A fitted model's guesses (not first-principles results).

ML-r2SCAN+rVV10 gives Sc4Ta5AgS10 (space group Pmm2, #25) a bulk modulus B_0 of 125 GPa.

ML-HSE06 + spin-orbit coupling gives AlAs0.0625Sb0.9375/Al0.0625Ga0.9375Sb on In0.375Al0.625As(001) (remark: this method failed a lab check) a conduction band discontinuity ΔE_c (positive if higher in Al0.0625Ga0.9375Sb) of 0.10 eV.

ML-r2SCAN+rVV10 with HSE06 band edges predicts that F-43m HfPdSn(110) on Fd-3m La2Hf2O7(110) has a valence band discontinuity ΔE_v (positive if higher in HfPdSn) of 3.75 eV.

an ML model of a dielectric-dependent hybrid + spin-orbit coupling gives PbTiO3/BiGaO3, (001) orientation, at the in-plane lattice constant of BaTi0.75Ge0.25O3 (remark: this method failed a lab check) a valence band discontinuity ΔE_v (positive if higher in PbTiO3) of 0.18 eV.

ML-HSE06 + spin-orbit coupling predicts that Al0.1875Ga0.8125As0.1875P0.8125/In0.5625Ga0.4375As on GaAs0.75Sb0.25(001) (remark: this method failed a lab check) has a conduction band discontinuity ΔE_c (positive if higher in In0.5625Ga0.4375As) of -0.47 eV.

ML-r2SCAN, from the Fermi surface gives Sc4NbN4 (space group I4/m, #87) an average plasma frequency of 3.15 eV.

an ML model of an optimally tuned hybrid with spin-orbit coupling predicts that AgCd2GaS4 (space group I-42m, #121) has an estimated energy band gap of 2.53 eV.

ML-r2SCAN meta-GGA predicts that the (001) face of PtMg (space group P4/nmm, #129) has a WF of 3.50 eV.